Compound & Symmetry & Case & Theory & Antisite pair formation energy (nearby sites) [eV] \\
\hline
Ba$_8$Pu$_{16}$Al$_9$ & Imma & Al/Ba site exchange, charge: 0 & ML-r2SCAN & 1.43 \\
Y2RuIrGe2 & Pmc21 & Y and Ru on each other's sites, charge: 0 & ML-r2SCAN & 2.89 \\
ScOSe & I4/mmm & O/Se site exchange, charge: 0 & ML-r2SCAN & 3.17 \\
Al$_{27}$P$_{26}$N & F-43m & Al/P site exchange, charge: 0 & ML-r2SCAN & 4.21 \\
Pu$_2$Se & P-3m1 & Pu/Se site exchange, charge: 0 & ML-r2SCAN+rVV10 & 4.66 \\
SnPdGe & P-62m & Pd and Sn on each other's sites, charge: 0 & ML-r2SCAN & 1.05 \\
Hf3VB2Te7Pt3 & P-62m & Pt and V on each other's sites, charge: 0 & ML-r2SCAN & 1.91 \\
Ge$_3$Ag & Pm-3m & Ag/Ge site exchange, charge: 0 & ML-r2SCAN & 0.10 \\
La$_4$V$_3$Co$_8$Ni & Pm-3m & Co/V site exchange, charge: 0 & ML-r2SCAN & 0.53 \\
ScPtP & P-6m2 & Pt/Sc site exchange, charge: 0 & ML-r2SCAN & 4.92 \\
CaNiO$_2$ & R-3m & Ca/Ni site exchange, charge: 0 & ML-r2SCAN & 1.32 \\
Lu$_5$Tl$_2$O$_{12}$ & Immm & Tl/Lu site exchange, charge: 0 & ML-r2SCAN & 0.69 \\
Ba$_5$Ce$_2$GeO$_{10}$ & P4/mmm & Ba/Ge site exchange, charge: 0 & ML-r2SCAN & 3.34 \\
La$_9$Te$_2$ & Cmc2$_1$ & La/Te site exchange, charge: 0 & ML-r2SCAN & 1.43 \\
Sr$_2$MgGa$_2$Sn$_2$Pd$_2$ & P6$_3$/mmc & Pd/Sr site exchange, charge: 0 & ML-r2SCAN & 2.95 \\
LaCu$_2$O$_4$ & C2/c & Cu/La site exchange, charge: 0 & ML-r2SCAN & 3.91 \\
HfTi$_5$Zn$_5$ & C2/m & Hf/Ti site exchange, charge: 0 & ML-r2SCAN & -0.04 \\
stannite Ag$_2$CdSnS$_4$ & - & Cd/Ag site exchange, charge: 0 & ML-r2SCAN & 0.16 \\
CdSn$_2$Sb$_2$ & R-3m & Sn/Sb site exchange, charge: 0 & ML-r2SCAN & 0.35 \\
Dy$_3$Mn$_2$Si$_3$ & Cmcm & Dy/Mn site exchange, charge: 0 & ML-r2SCAN & 2.22 \\
Sb$_2$Sr$_4$O$_9$ & Pbam & Sb/Sr site exchange, charge: 0 & ML-r2SCAN+U & 3.25 \\
ordered NiGe$_{0.75}$Si$_{0.25}$ & P2$_1$/m & Ge/Si site exchange, charge: 0 & ML-r2SCAN & 0.02 \\
SrBAsO$_5$ & P3$_1$21 & As/B site exchange, charge: 0 & ML-r2SCAN & 2.84 \\
Ca$_2$AsO$_3$N & Pnma & N/O site exchange, charge: 0 & ML-r2SCAN & 1.04 \\
ordered ReSe1.5S0.5 & P-6m2, hexagonal & S–Se antisite pair, charge: 0 & ML-r2SCAN+rVV10 & -0.11 \\
Ba$_8$Pd$_2$In & C2/m & In/Pd site exchange, charge: 0 & ML-r2SCAN & 0.48 \\
Cr$_3$Pt$_5$ & Ibam & Pt/Cr site exchange, charge: 0 & ML-r2SCAN & 0.70 \\
SnMgO$_2$ & C2/m & Sn/Mg site exchange, charge: 0 & ML-r2SCAN+U & 1.64 \\
ErSeF & P4/nmm & F/Se site exchange, charge: 0 & ML-r2SCAN & 2.71 \\
NbNi$_4$Pt & F-43m & Pt/Ni site exchange, charge: 0 & ML-r2SCAN & 0.60 \\
Hf$_3$Al$_3$Ga$_8$FeSi$_3$ & P1 & Hf/Fe site exchange, charge: 0 & ML-r2SCAN & 1.11 \\
Zr$_2$Rh & I4/mmm & Rh/Zr site exchange, charge: 0 & ML-r2SCAN & 2.36 \\